Rough figures, taken from calculations and perturbed at random

alpha-Al2O3 (space group R-3c), Ge_Al-Ti_Al complex | approximate HSE06 | energy lowering upon pairing, Ge_Al(+1) + Ti_Al(0) → Ge_Al–Ti_Al(+1): 0.34 eV
hexagonal GaN, Al_Ga-Cd_Ga complex | approximate HSE06 | neutral-state association energy: 0.04 eV
zircon-type ZrSiO4, lanthanum on the zirconium site beside lanthanum in place of one zirconium atom | approximate HSE06 | binding energy (positive if they attract) (La_Zr(+1) + La_Zr(+1) → La_Zr–La_Zr(+2)): 0.06 eV
monoclinic HfO2, Mg_Hf-Sn_Hf pair | approximate HSE06 (remark: the host may rearrange around Mg_Hf–Sn_Hf(+2); the host may rearrange around Mg_Hf(+2)) | binding energy (positive if they attract) (Fermi level at the host's own trapped hole's level): 0.27 eV
diamond, one S atom in place of a host C atom next to S occupying one C site | approximate HSE06 | association energy for S_C(0) + S_C(+1) → S_C–S_C(+1): 0.79 eV
bixbyite In2O3, Hf at a site normally held by In adjacent to a single Hf atom replacing In | approximate HSE06 | binding energy at E_F = mid-gap: -0.23 eV
zinc-blende GaAs, vacancy left by a missing As atom directly beside substitutional Ga on the As site | approximate HSE06 (remark: Ga_As–v_As can rearrange into a lower defect; v_As can rearrange into a lower defect) | fixed-charge binding energy for Ga_As(-1) + v_As(+1) → Ga_As–v_As(0): 1.17 eV
rhombohedral LaAlO3 (space group R-3c), N substituting for O adjacent to a single Sr atom replacing La | approximate HSE06 | pair binding energy at total charge -1: 0.31 eV